Machine-learning estimates, not calculations

| Crystal | Method | Remark | Interface separation energy [J/m2] |
|---|---|---|---|
| Fe(110)/MnO₂(110) junction | ML-r²SCAN+rVV10 | this method failed a lab check: work of separation | 2.33 |